Within ML-DFT (r2SCAN), Bi3ZnCrS7 [P63] (at 300 K) is found to have a lattice thermal conductivity at a grain size of 100 nm of 0.9 W m-1 K-1.

Within ML-DFT (r2SCAN), CuGeSe4 [P21212] (at 300 K) is found to have a lattice thermal conductivity at a grain size of 100 nm of 1.1 W m-1 K-1.

CaAlH5 [P21/c] (at 300 K) was studied in ML-DFT (r2SCAN), where its lattice thermal conductivity at a grain size of 100 nm equals 4.2 W m-1 K-1.

ordered Hg$_{0.5}$Zn$_{0.5}$Te [Pmc2$_1$] (at 300 K) was studied in ML-DFT (r2SCAN), where its lattice thermal conductivity at a grain size of 100 nm equals 0.8 W m-1 K-1.